Estimated by a model fitted to DFT

{"compound": "P4/mmm TiAlN2(001) [rock salt (100)] on Pm-3m ScPt3(100)", "method": "surrogate r2SCAN+rVV10", "work of separation W_sep [J/m^2]": 4}
{"compound": "Pt2Ge (10-10)/ScAlCO (01-12)", "method": "surrogate r2SCAN+rVV10", "remark": "this method failed a lab check: work of separation", "work of separation W_sep [J/m^2]": 2.2}
{"compound": "Au (111)/FePd (001)", "method": "surrogate r2SCAN+rVV10", "work of separation W_sep [J/m^2]": 3.6}
{"compound": "AlB2 (10-12)/TiC (100)", "method": "surrogate r2SCAN+rVV10", "work of separation W_sep [J/m^2]": 3.2}
{"compound": "Sr2TiO4 (110)/AgAlSe2 (110)", "method": "surrogate r2SCAN+rVV10", "work of separation W_sep [J/m^2]": 0.6}
{"compound": "Mo2GaC (10-10)/FeRh (110)", "method": "surrogate r2SCAN+rVV10", "work of separation W_sep [J/m^2]": 3}
{"compound": "FeP2 (010)/GaP (110)", "method": "surrogate r2SCAN+rVV10", "work of separation W_sep [J/m^2]": 1.1}
{"compound": "P63/mmc Mo2GaC(0001) on P4/mbm Mo3B2(100)", "method": "surrogate r2SCAN+rVV10", "work of separation W_sep [J/m^2]": 5.4}